Calculated results with some random noise added

- HfSiO4 (I41/amd), B occupying one Si site paired with Ti occupying one Hf site at nearest-neighbour distance: approximate HSE06 binding energy (positive if they attract) (B_Si(-1) + Ti_Hf(-1) → B_Si–Ti_Hf(-2)) 0.31 eV
- polar orthorhombic HfO2, Al on Hf's site next to interstitial H: approximate HSE06 pair binding energy (Al_Hf(0) + H_i(+1) → Al_Hf–H_i(+1)) 0.75 eV
- zinc-blende InP (F-43m), N_P-N_P pair: approximate HSE06 binding energy for N_P(0) + N_P(0) → N_P–N_P(0) 0.32 eV
- Hf0.5Zr0.5O2 in hafnia's polar orthorhombic form, with Hf and Zr in alternate (001) planes, C_O-W_Hf complex: approximate HSE06 binding energy with pair and constituents neutral 3.49 eV